Machine-learning estimates for possibly hypothetical materials:

With ML-r2SCAN+rVV10 with HSE06 band edges, we obtain for Fm-3m TiN(100) on R-3m NaErS2(10-14) (remark: this method failed a lab check; 4f levels left out) an n-type barrier height of 0.54 eV.
With ML-r²SCAN, we obtain for neutral Va_Au in VAu₂ (No. 191) (Au-rich limit) a ΔEf of 1.35 eV.